Machine-learning estimates, not calculations

Within ML-estimated HSE06, cadmium incorporated on the indium sublattice complexed with carbon incorporated on the oxygen sublattice in bixbyite indium sesquioxide is found to have a binding energy (neutral defects, positive means attraction) of 3.45 eV.

Nickel in an interstitial position complexed with hydrogen in an interstitial position in orthorhombic hafnium dioxide in Pca21 was studied in ML-HSE06, where its binding energy (neutral defects, positive means attraction) equals 1.34 eV.

Within surrogate HSE06, yttrium incorporated on the silicon sublattice complexed with carbon incorporated on the silicon sublattice in beta-silicon nitride is found to have a binding energy (E_F at the CBM, positive means attraction) of -0.51 eV.

Zirconium incorporated on the silicon sublattice complexed with sodium incorporated on the silicon sublattice in alpha-quartz silicon dioxide in P3221 was studied in estimated HSE06, where its binding energy (E_F at the VBM, positive means attraction) equals 0.89 eV.

Nickel in an interstitial position complexed with selenium incorporated on the arsenic sublattice in ZB gallium(III) arsenide was studied in surrogate HSE06, where its binding energy (Se_As[+] + Ni_i[0] → (Se_As–Ni_i)[+], positive means attraction) equals 0.04 eV.

Lithium in an interstitial position complexed with iron incorporated on the indium sublattice in zinc-blende indium(III) phosphide was studied in ML-estimated HSE06, where its binding energy (Fe_In[0] + Li_i[+] → (Fe_In–Li_i)[+], positive means attraction) equals 0.09 eV.

Within estimated HSE06, a substitutional tin dopant complexed with a substitutional fluorine dopant in diamond-cubic germanium is found to have a binding energy (E_F at the CBM, positive means attraction) of 0.74 eV.

In on Al's site next to Li on Al's site in wurtzite AlN in P63mc was studied in ML-HSE06, where its binding energy (E_F at the CBM, positive means attraction) equals 0.02 eV.

Within estimated HSE06, Ge on Hf's site next to a vacancy of Hf in HfZrO4 in Pc (an ordered alloy) is found to have a binding energy (Ge_Hf[0] + V_Hf[0] → (Ge_Hf–V_Hf)[0], positive means attraction) of 0.73 eV.

B on Zr's site next to Mg on Zr's site in monoclinic ZrO2 in P21/c was studied in ML-estimated HSE06, where its binding energy (neutral defects, positive means attraction) equals 1.28 eV.

Potassium in an interstitial position complexed with beryllium incorporated on the germanium sublattice in alpha-quartz germanium oxide in P3121 was studied in estimated HSE06, where its binding energy (E_F at midgap, positive means attraction) equals 2.29 eV.

Sr on W's site next to interstitial O in 2H-WS2 in P63/mmc was studied in ML-HSE06, where its binding energy (E_F at the CBM, positive means attraction) equals -0.14 eV.